Machine-learning estimates, not calculations

ML-predicted HSE06 gives B_i diffusion in zinc-blende gallium(III) antimonide (q=-1) a migration barrier of 0.69 eV.

ML-predicted HSE06 gives Ag_i diffusion in bixbyite scandium(III) oxide (q=+2) a migration barrier of 1.52 eV.

ML-r2SCAN predicts that C migration by the interstitial mechanism in CdTe (space group F-43m) (zinc-blende, charge -1) has a migration barrier of 0.74 eV.

surrogate r2SCAN gives V_N-mediated O_N diffusion in wurtzite gallium(III) nitride (q=0) a migration barrier of 4.22 eV.

estimated r2SCAN gives V_Ti-mediated As_Ti diffusion in anatase titania (q=-3) a migration barrier of 2.47 eV.

ML-HSE06 gives Co_i diffusion in θ-aluminium oxide (q=+2) a migration barrier of 0.53 eV.

ML-HSE06 gives V_Mg-mediated P_Mg diffusion in rock-salt magnesia (q=+1) a migration barrier of 3.38 eV.

ML-predicted r2SCAN predicts that Pd migration by the interstitial mechanism in ZnO (space group P63mc) (wurtzite, charge +2) has a migration barrier of 0.98 eV.

ML-HSE06 predicts that Lu migration by the vacancy mechanism in SiC (space group F-43m) (3C, on Si's site, paired with a vacancy of Si, charge +3) has a migration barrier of 6.04 eV.

surrogate HSE06 gives V_F-mediated As_F diffusion in fluorite-type calcium difluoride (q=-1) a migration barrier of 2.14 eV.

surrogate r2SCAN predicts that Co_i diffusion in zircon-type hafnium orthosilicate (q=+3) has a migration barrier of 1.04 eV.

ML-estimated HSE06 predicts that Pd_i diffusion in zircon-type ZrSiO4 (q=+2) has a migration barrier of 0.86 eV.

ML-estimated r2SCAN gives Sr migration by the vacancy mechanism in TaC (space group Fm-3m) (rock-salt, on C's site, paired with a vacancy of C) a migration barrier of 4.4 eV.

ML-estimated HSE06 gives Ge_i diffusion in zinc-blende ZnSe (q=+1) a migration barrier of 0.61 eV.

ML-r2SCAN gives V_Pt-mediated Zn_Pt diffusion in fcc platinum a migration barrier of 1.31 eV.

ML-predicted r2SCAN predicts that Be_i diffusion in bulk 2H-tungsten(IV) selenide (q=+2) has a migration barrier of 0.93 eV.

ML-estimated r2SCAN predicts that V_O-mediated C_O diffusion in tetragonal zirconium oxide (q=+2) has a migration barrier of 1.3 eV.

ML-estimated r2SCAN predicts that Pd_i diffusion in zinc-blende gallium(III) phosphide (q=+1) has a migration barrier of 0.38 eV.

surrogate r2SCAN predicts that Mn_i diffusion in β-trisilicon tetranitride (q=+3) has a migration barrier of 0.25 eV.

surrogate HSE06 predicts that Au_i diffusion in rhombohedral lithium metatantalate (q=+1) has a migration barrier of 1.13 eV.

ML-predicted r2SCAN predicts that He_i diffusion in zinc-blende indium(III) phosphide (q=+2) has a migration barrier of 1.07 eV.

ML-estimated HSE06 predicts that Ti_i diffusion in wurtzite aluminium nitride (q=+3) has a migration barrier of 2.05 eV.

surrogate r2SCAN gives Cu_i diffusion in polar orthorhombic hafnium dioxide (q=0) a migration barrier of 1.2 eV.

surrogate r2SCAN predicts that Zr_i diffusion in cuprite dicopper oxide (q=+4) has a migration barrier of 1.05 eV.